These calculated values have been blurred a little, so none is exact

| compound | space group | case | theory | remark | result |
|---|---|---|---|---|---|
| zinc-blende GaAs | - | vacancy of Ga next to interstitial H | approximate HSE06 | v_Ga–H_i can rearrange into a lower defect; v_Ga can rearrange into a lower defect | equilibrium binding energy at the conduction band's bottom 1.13 eV |
| 2H-WS2 | - | Cl on S's site next to Re on W's site | approximate HSE06 | the donor level of Re_W is probably too deep | complex binding energy, Cl_S(0) + Re_W(0) → Cl_S–Re_W(0) 1.72 eV |
| wurtzite AlN | - | S on N's site next to Sc on Al's site | approximate HSE06 | - | neutral-state association energy 0.07 eV |
| rutile SnO2 | - | 1NN complex of a single In atom replacing Sn with Nb occupying one Sn site | approximate HSE06 | - | binding energy (positive if they attract) (In_Sn(0) + Nb_Sn(+1) → In_Sn–Nb_Sn(+1)) 0.68 eV |
| InGaZnO4 | P2/m | complex of a vacancy on the In site and interstitial H, an ordered alloy | approximate HSE06 | the host may rearrange around v_In–H_i(0); the host may rearrange around v_In(0) | binding energy in the neutral charge state 3.1 eV |
| 2H-MoS2 | - | complex of C substituting for S and Cl at a S site | approximate HSE06 | - | binding energy of the pair in charge state +1 -0.27 eV |
| monoclinic HfO2 | - | nearest-neighbor pair of magnesium at a hafnium site and a calcium atom occupying a hafnium site | approximate HSE06 | the host may rearrange around Ca_Hf–Mg_Hf(0); the host may rearrange around Ca_Hf(0); the host may rearrange around Mg_Hf(+2) | equilibrium binding energy at the host's own trapped hole's level 0.46 eV |
| beta-Ga2O3 | C2/m | Be_Ga-S_O pair | approximate HSE06 | - | binding energy for Be_Ga(-1) + S_O(0) → Be_Ga–S_O(-1) 0.41 eV |